Estimated by a model fitted to DFT

When the Ibam V₆Si₅(010)/Fd3̄m YIr₂(100) interface is calculated with ML-r2SCAN+rVV10, the work of separation per unit area is 4.29 J/m2.
When the Fm3̄m nickel(100)/Pm3̄m FeNi₃(111) interface is calculated with ML-r2SCAN+rVV10, the work of separation per unit area is 4.28 J/m2.
We ran ML-r2SCAN+rVV10 on the Cmcm tantalum(V) nitride (001)/R3̄m RbDyO₂(101̄4) interface and found that its work of separation per unit area is 1.54 J/m2.
When the Im3̄m cesium(110)/Fd3̄m zinc gallate (110) interface is calculated with ML-r2SCAN+rVV10 (remark: this method failed a lab check: work of separation), the work of separation per unit area is 1.2 J/m2.
When the Fd3̄m Pd₁₃Te₃(100)/P4₂/mnm titanium dioxide (100) interface is calculated with ML-r2SCAN+rVV10 (remark: this method failed a lab check: work of separation), the work of separation per unit area is 0.92 J/m2.
We ran ML-r2SCAN+rVV10 on the R3̄c rhodium trifluoride (101̄4)/Fm3̄m cadmium oxide (100) interface and found that its work of separation per unit area is 1.4 J/m2.
We ran ML-r2SCAN+rVV10 on the Fdd2 Y₃Ge₅(011)/Fm3̄m Co₂FeAl(100) interface and found that its work of separation per unit area is 3.8 J/m2.
We ran ML-r2SCAN+rVV10 on the P6₃/mmc Hf₃Al₃C₅(0001)/P4/mmm Ba₂Nb₅O₉(001) interface and found that its work of separation per unit area is 2.22 J/m2.
When Imma Zn2SnO4(001) [spinel (100)] on I-42d AgAlSe2(101) is calculated with ML-r2SCAN+rVV10, the work of separation per unit area is 0.99 J/m2.
When CuZn(110) deposited on β-NaFeO2-type lithium gallate (100) is calculated with ML-r2SCAN+rVV10 (remark: this method failed a lab check: a work of adhesion's change between two substrates), the interface separation energy is 1.59 J/m2.
When the Pm3̄m HoRh(110)/P6₃/mmc molybdenum disulfide (0001) interface is calculated with ML-r2SCAN+rVV10 (remark: this method failed a lab check: work of separation), the work of separation per unit area is 1.43 J/m2.
When the R3̄ barium hexafluorostannate (011̄2)/P4₁2₁2 tellurium dioxide (100) interface is calculated with ML-r2SCAN+rVV10, the work of separation per unit area is 0.43 J/m2.
We ran ML-r2SCAN+rVV10 on P-62m CaAgAs(10-10) on R-3m Cs2O(0001) and found that its work of separation per unit area is 0.47 J/m2.
When C2/m TiO(20-1) on R-3m Bi2Se3(0001) is calculated with ML-r2SCAN+rVV10 (remark: this method failed a lab check: work of separation), the work of separation per unit area is 1.58 J/m2.
We ran ML-r2SCAN+rVV10 on the Fd3̄m HfW₂(111)/P2₁/m hafnium triselenide (001) interface (remark: this method failed a lab check: work of separation) and found that its work of separation per unit area is 3.34 J/m2.
When Fm-3m Ag(100) on Fd-3m ZrW2(111) is calculated with ML-r2SCAN+rVV10, the work of separation per unit area is 3.15 J/m2.
We ran ML-r2SCAN+rVV10 on the Pmmn Cu₃Al(001)/R3̄m boron subphosphide (011̄2) interface (remark: this method failed a lab check: work of separation) and found that its work of separation per unit area is 2.91 J/m2.
We ran ML-r2SCAN+rVV10 on the Cmcm tantalum monoboride (001)/I4/mmm diplatinum silicide (101) interface and found that its work of separation per unit area is 3.57 J/m2.
We ran ML-r2SCAN+rVV10 on the Fm3̄m Co₂MnSi(111)/Fm3̄m rhodium(100) interface and found that its work of separation per unit area is 4.96 J/m2.
We ran ML-r2SCAN+rVV10 on the Fm3̄m rhodium(100)/Fm3̄m strontium chloride (111) interface (remark: this method failed a lab check: work of separation) and found that its work of separation per unit area is 0.74 J/m2.
We ran ML-r2SCAN+rVV10 on Fm-3m TiN(100) on C2/c Cu6Sn5(001) and found that its work of separation per unit area is 1.17 J/m2.
When R-3m NaErS2(10-11) on Fm-3m Na2O(111) is calculated with ML-r2SCAN+rVV10, the work of separation per unit area is 0.59 J/m2.
When the Fm3̄m copper(110)/Pnma barium cerate (001) interface is calculated with ML-r2SCAN+rVV10 (remark: this method failed a lab check: work of separation), the work of separation per unit area is 1.55 J/m2.
When the I4/mmm zirconium trialuminide (101)/R3̄m Ti₅Al₂C₃(0001) interface is calculated with ML-r2SCAN+rVV10, the work of separation per unit area is 3.49 J/m2.
When the P6₃/mmc nickel antimonide (0001)/P3̄m1 AgScSe₂(101̄0) interface is calculated with ML-r2SCAN+rVV10 (remark: this method failed a lab check: work of separation), the work of separation per unit area is 2.09 J/m2.
When cerium(001) deposited on ZrO2-terminated cubic perovskite-type barium zirconate (001) is calculated with ML-r2SCAN+rVV10 (remark: this method failed a lab check: a work of adhesion's change between two substrates), the interface separation energy is 1.59 J/m2.
We ran ML-r2SCAN+rVV10 on the Cmmm BiTi₈O₇(010)/P6₃/mmc molybdenum ditelluride (0001) interface (remark: this method failed a lab check: work of separation) and found that its work of separation per unit area is 0.67 J/m2.
We ran ML-r2SCAN+rVV10 on I4/mmm Pt2Si(101) on P-3m1 CaCd2Sb2(0001) (remark: this method failed a lab check: work of separation) and found that its work of separation per unit area is 1.51 J/m2.
We ran ML-r2SCAN+rVV10 on I4/mmm La2BiO2(101) on I4/mmm K2HgO2(001) (remark: this method failed a lab check: work of separation) and found that its work of separation per unit area is 0.7 J/m2.
We ran ML-r2SCAN+rVV10 on the Fm3̄m calcium(111)/P4₂/nmc Nb₄O₅(201) interface and found that its work of separation per unit area is 1.82 J/m2.
We ran ML-r2SCAN+rVV10 on the Fddd RuGa₂(010)/P3̄m1 GST(0001) interface and found that its work of separation per unit area is 0.99 J/m2.
When Fd-3m MgIn2S4(100) on Pm-3m SrTiO3(100) is calculated with ML-r2SCAN+rVV10, the work of separation per unit area is 0.62 J/m2.